Approximate values from a learned model (not simulated directly).

[ML-HSE06 hybrid DFT] Ag2HgSiS4 (I-42m), interstitial H (remark: further charges may be stable): (+/0) level relative to the valence band maximum = 1.5 eV
[ML-HSE06 hybrid DFT] Ac3BSe6 (P3c1), Ac self-interstitial (remark: further charges may be stable): (+/0) level relative to the valence band maximum = 2.2 eV
[ML-r2SCAN with HSE06 band edges] LuNp3TlNiO12 (P21/m), substitutional Cl on the O site (remark: further charges may be stable): (+/0) level relative to the valence band maximum = 1.6 eV
[ML-HSE06 hybrid DFT] ZnBeSi2N4 (I-4), substitutional Al on the Zn site (remark: further charges may be stable): (+/0) level relative to the valence band maximum = 4.8 eV
[ML-HSE06 hybrid DFT] Cs4NiPtAs4 (Pnnm), substitutional Sn on the As site (remark: further charges may be stable): (+/0) level relative to the valence band maximum = 0.1 eV
[ML-HSE06 hybrid DFT] Cu2Hg3SiS6 (P212121), interstitial Si (remark: further charges may be stable): (+/0) level relative to the valence band maximum = 1.2 eV
[ML-HSE06 hybrid DFT] BiRuSe (P21/c), substitutional Br on the Se site (remark: further charges may be stable): (+/0) level relative to the valence band maximum = 0.8 eV
[ML-DD-RSH-CAM] InGaAlSb3 (Imm2), Ge on Ga's site (remark: further charges may be stable): (+/0) level relative to the valence band maximum = 1.0 eV
[ML-HSE06 hybrid DFT] La2O2S (I4/mmm), missing S atom (remark: further charges may be stable): (+/0) level relative to the valence band maximum = 3.2 eV
[ML-HSE06 hybrid DFT] chalcopyrite CuBS2, substitutional Au on the S site (remark: further charges may be stable): (+/0) level relative to the valence band maximum = 0.7 eV
[ML-HSE06 hybrid DFT] BaMg2Bi2 (P-3m1), substitutional O on the Bi site (remark: further charges may be stable): (+/0) level relative to the valence band maximum = 0.6 eV
[ML-r2SCAN with HSE06 band edges] Y2GaN3 (C2/c), Ga on N's site (remark: further charges may be stable): (+/0) level relative to the valence band maximum = 1.7 eV
[ML-HSE06 hybrid DFT] Bi3InSn2Se8 (C2/m), substitutional Ni on the Bi site (remark: further charges may be stable): (+/0) level relative to the valence band maximum = 0.0 eV
[ML-DD-RSH-CAM] LuTaO4 (P2/c), substitutional Mg on the Lu site (remark: further charges may be stable): (+/0) level relative to the valence band maximum = 0.9 eV
[ML-r2SCAN+rVV10 with HSE06 band edges] CuInSnS4 (I-4), Sn on In's site (remark: further charges may be stable): (+/0) level relative to the valence band maximum = 1.5 eV
[ML-HSE06 hybrid DFT] TiO2 (P21/c), Ti self-interstitial (remark: further charges may be stable): (+/0) level relative to the valence band maximum = 3.5 eV
[ML-r2SCAN+rVV10 with HSE06 band edges] Cs2Cd3S6 (C2/c), S on Cd's site (remark: further charges may be stable): (+/0) level relative to the valence band maximum = 0.6 eV
[ML-DD-RSH-CAM] CuZnO2 (Cmmm), substitutional Cl on the O site (remark: further charges may be stable): (+/0) level relative to the valence band maximum = 2.6 eV
[ML-PBE0] SnSiO4 (I41/amd), N on O's site (remark: further charges may be stable): (+/0) level relative to the valence band maximum = 1.3 eV
[ML-r2SCAN+rVV10 with HSE06 band edges] zincblende MgTe, substitutional Li on the Mg site (remark: further charges may be stable): (+/0) level relative to the valence band maximum = 0.4 eV
[ML-HSE06 hybrid DFT] BP (F-43m), substitutional Be on the B site (remark: further charges may be stable): (+/0) level relative to the valence band maximum = 0.0 eV
[ML-HSE06 hybrid DFT] HgIn4P4S (R3m), substitutional Se on the P site (remark: further charges may be stable): (+/0) level relative to the valence band maximum = 1.2 eV
[ML-DD-RSH-CAM] Sc2Se3 (Fddd), substitutional Bi on the Se site (remark: further charges may be stable): (+/0) level relative to the valence band maximum = 0.8 eV
[ML-r2SCAN+rVV10 with HSE06 band edges] NaTlNpTe3 (P21/m), Te antisite on the Np site (remark: further charges may be stable): (+/0) level relative to the valence band maximum = 0.3 eV
[ML-HSE06 hybrid DFT] ZnSnP2 (I-42d), substitutional O on the P site (remark: further charges may be stable): (+/0) level relative to the valence band maximum = 0.7 eV
[ML-DD-RSH-CAM] GaSb (P63mc), substitutional Si on the Ga site (remark: further charges may be stable): (+/0) level relative to the valence band maximum = 0.8 eV
[ML-HSE06 hybrid DFT] Ga7AlO12 (P-1), Zr on Al's site (remark: further charges may be stable): (+/0) level relative to the valence band maximum = 4.4 eV
[ML-r2SCAN+rVV10 with HSE06 band edges] SrCu2S2 (I4/mmm), interstitial S (remark: further charges may be stable): (+/0) level relative to the valence band maximum = 0.1 eV
[ML-HSE06 hybrid DFT] kesterite Ag2ZnSiS4, missing Si atom (remark: further charges may be stable): (+/0) level relative to the valence band maximum = 0.9 eV
[ML-r2SCAN with HSE06 band edges] Al2GeO4F2 (Pnma), As on Ge's site (remark: further charges may be stable): (+/0) level relative to the valence band maximum = 4.5 eV
[ML-r2SCAN with HSE06 band edges] FeGa3 (P42/mnm), substitutional Si on the Ga site (remark: further charges may be stable): (+/0) level relative to the valence band maximum = 0.9 eV
[ML-HSE06 hybrid DFT] LiTl2AgTe2 (Ibam), Ag antisite on the Li site (remark: further charges may be stable): (+/0) level relative to the valence band maximum = 0.0 eV